formula, symmetry, system, theory, remark, result
GaS, P-6m2, Cl on S's site, ML-r²SCAN+rVV10 with HSE06 band edges, further charges may be stable, E(0/+1) - E_VBM 1.62 eV
triclinic MgTaO4, P-1, -, ML-r2SCAN meta-GGA, -, CBM effective mass 3.3 mₑ
a-(SnO2)0.659(HfO2)0.223(Ga2O3)0.117, -, -, ML-r²SCAN+rVV10, a learned potential made the glass, formation energy -2.19 eV/atom
hexagonal InGe(10-10) slab, P63/mmc, -, ML-r²SCAN+rVV10, -, workfunction 4.20 eV